compound	space group	method	remark	result
Na2PbS2	P31	ML-r2SCAN meta-GGA	-	average lattice thermal conductivity κL at 300 K without isotope scattering (Boltzmann transport equation, r2SCAN) 0.8 W/mK
Bi2O3(SO3)2	P21/c	ML-HSE06 hybrid DFT	-	predicted VBM–CBM gap 5.3 eV
Cs3RbV2O7	C2/m	ML-HSE06 hybrid DFT	-	predicted VBM–CBM gap 5.2 eV
sulfur in copper at 500 K	-	ML-r2SCAN meta-GGA	-	grain boundary segregation free energy -1.0 eV
a-Ga4Ge36Te5S55	-	ML-HSE06 hybrid DFT	a learned potential made the glass	predicted bandgap energy with band tails omitted 2.4 eV
MnCu3	I4/mmm	ML-DFT (PBEsol)	-	intrinsic resistivity at 300 K 5 micro-ohm cm
NiMnIn2S6	P21/c	ML-r²SCAN+U	-	effective mass of electrons 1.8 m_e
IrGa on a 4H-SiC(000-1) substrate	-	ML-r²SCAN with HSE06 band edges	this method failed a lab check	n-SBH 1.3 eV